Estimates, from a fitted model

Each compound, then its ML-estimated longitudinal acoustic velocity [km/s]
Mg₃Al₂Ge₃O₁₂: 7.9
Ca₃Al₂Sb₄: 4.18
Hf5Sn3Se: 4.22
K₄Ba₀.₉₄Sr₀.₀₆Ge₃O₉: 4.55
SrTiNi₂Sb₂: 4.39
VGa₂: 5.4
Hf₀.₂₅Zr₀.₇₅: 4.28
Sr₃Zn₂H₁₂S₃O₂₀: 4.77